MgGeN₂ in I4̄2d, Vac_N by ML-r2SCAN with HSE06 band edges (remark: further charges may be stable) → transition level above valence band (0/-1) 3.3 eV
CuMg₂InS₄ (copper magnesium indium sulfide) in I4̄2m, N_S by ML-HSE06 (remark: further charges may be stable) → transition level above valence band (0/-1) 1.0 eV
ScSbSe₃ in R3m, Sb_Se by ML-r2SCAN+rVV10 with HSE06 band edges (remark: further charges may be stable) → transition level above valence band (0/-1) 0.0 eV
LaYO₃ (lanthanum yttrium oxide) in Cmcm, N_O by ML-HSE06 (remark: further charges may be stable) → transition level above valence band (0/-1) 2.2 eV
HfSe₃ (hafnium selenide) in P2₁/m, N_Se by ML-HSE06 (remark: further charges may be stable) → transition level above valence band (0/-1) 0.4 eV
Mg2TeSe in P4/mmm, Mg vacancy by ML-r2SCAN+rVV10 with HSE06 band edges (remark: further charges may be stable) → transition level above valence band (0/-1) 0.1 eV
NbSe₂Cl₂ in P1̄, Te_Cl by ML-r2SCAN+rVV10 with HSE06 band edges (remark: further charges may be stable) → transition level above valence band (0/-1) 1.0 eV
CuNbO3 in C2/m, Cu vacancy by ML-r2SCAN with HSE06 band edges (remark: further charges may be stable) → transition level above valence band (0/-1) 0.5 eV